ML estimates

At the ML-r²SCANh level, VAsO₅ in Cc (remark: without LO-TO splitting) shows a highest zone-center phonon of 1058 cm-1.

According to ML-DFT (r2SCAN), BiCuCrS₄ in Imma (remark: without LO-TO splitting) has a highest zone-center phonon of 353 cm-1.

At the ML-r²SCAN+rVV10 level, CoMgFeS3 in P21/m (remark: without LO-TO splitting) shows a highest zone-center phonon of 386 cm-1.

According to ML-r²SCAN+U, Sr₂CoO₄ in R-3 (remark: without LO-TO splitting) has a highest zone-center phonon of 718 cm-1.

According to ML-HSEsol, Al₃VO₇ in R3m (remark: without LO-TO splitting) has a highest zone-center phonon of 1061 cm-1.

At the ML-DFT (r2SCAN) level, SrMoO₄·H₂O in P-1 (remark: without LO-TO splitting) shows a highest zone-center phonon of 3604 cm-1.

At the ML-r²SCAN+U level, Sn₂OBr₅ in P1 (remark: without LO-TO splitting) shows a highest zone-center phonon of 610 cm-1.

According to ML-DFT (r2SCAN), PtIn2Se5 in P-3m1 (remark: without LO-TO splitting) has a highest zone-center phonon of 231 cm-1.